# Predictions of a model fitted to DFT for possibly hypothetical materials (not first-principles results)

ML-r²SCAN+rVV10 predicts that BL Ca(OH)2(H2O) (remark: this method failed a lab check) has a work of adhesion (W_ad) of 0.580 J m⁻². ML-r²SCAN predicts that Fe2Cu8Mn (C2/m) has a predicted band gap E_g of 0.00 eV. ML-r²SCAN predicts that BNiZrS3 (Cmcm) has a plasma energy of 1.70 eV. ML-HSE06 + spin-orbit coupling gives In0.375Ga0.625As0.3125Sb0.6875/Al0.3125Ga0.6875As grown on GaAs0.125Sb0.875(001) (remark: this method failed a lab check) a CBO (Al0.3125Ga0.6875As − In0.375Ga0.625As0.3125Sb0.6875) of -0.02 eV. ML-r²SCAN+rVV10 gives RbHfNOF6(21-31) surface (R-3) an IP of 7.93 eV. ML-r²SCAN+rVV10 predicts that a neutral S vacancy in CdGaPS (R3m) (S-rich) has a formation energy E_f of 2.77 eV. ML-r²SCAN predicts that K2Ni2PuS4(100) surface (C2/m) has a γ_surf of 0.40 J m⁻². ML-r²SCAN predicts that the amorphous SiO2/HfO2 interface modified by an oxide layer of 75 at.% Pr and 25 at.% Ac on a cation basis (remark: a learned potential made the glass; this method failed a lab check; the HfO2 is largely crystalline) has a threshold voltage shift of -0.617 V. ML-r²SCAN predicts that a crystalline ReZr/HfSiO4 stack (remark: a learned potential made the glass) has an unrelaxed interfacial separation energy per unit area of 3.02 J m⁻². ML-r²SCAN with HSE06 band edges gives In/4H-SiC(0001) (remark: this method failed a lab check) an electron Schottky barrier of 1.26 eV. ML-HSE06 gives Sr3CaRh2O9 (C2/c) a predicted band gap E_g of 0.59 eV. ML-r²SCAN gives NaOCN (Pnma) (remark: without LO-TO splitting) a highest phonon wavenumber at q = 0 (without LO–TO splitting) of 2240 cm-1. ML-r²SCAN+rVV10 predicts that a-Ge0.06Sb0.22Se0.72 (remark: a learned potential made the glass) has a volumetric mass density of 4.82 g/cm^3. ML-BEEF-vdW, on RPBE's structures gives Au3SeS7(151) surface (Cmcm) an OOH adsorption energy (BEEF-vdW) of 4.07 eV. ML-r²SCAN+rVV10 gives a (310) slab of Y2O2(SO4) (C2/c) an IP of 6.97 eV. ML-r²SCAN gives Y2SiPPdPt (P-6m2) a shear modulus of 52 GPa.